Surrogate-model predictions (not calculations):

[ML-r2SCAN+rVV10] non-crystalline Zn₀.₇₄Sn₀.₁₅Hf₀.₁₁O₁.₂₆ (remark: a learned potential made the glass): ρ = 6.42 g/cm³
[ML-r2SCAN] Hf₄NbN₅ in P2, #3: modulus of elasticity in shear = 172 GPa
[ML-HSE06+SOC] In0.125Ga0.875As/Al0.25Ga0.75As on Si0.125Ge0.875(001) (remark: this method failed a lab check): ΔEc (second layer relative to the first layer) = 0.33 eV
[an ML model of the study of adsorption in HSE06+D4 (starting from r2SCAN's structures)] ZrNbSb in C2/m, #12, (100)-oriented surface: O adsorption energy (HSE06+D4) = -2.19 eV